Surrogate-model predictions

[estimated HSE] monoclinic hafnia [P21/c], vacancy-Cu pair (V(O)–Cu(Hf)): association energy for Cu(Hf)^{3-} + V(O)^{0} -> (Cu(Hf)-V(O))^{3-} (energy cost of separating the pair) = 1.32 eV
[ML-predicted HSE] theta-aluminum oxide [C2/m], Zn-N pair (Zn(Al)–N(O)) (remark: shallow levels aren't counted): charge-state transition level (3+/2+) referenced to the VBM = 0.12 eV
[ML-estimated HSE] 4H-silicon carbide, Si-Ge pair (Si(i)–Ge(Si)): association energy for Fermi energy at the conduction band edge (energy cost of separating the pair) = -0.16 eV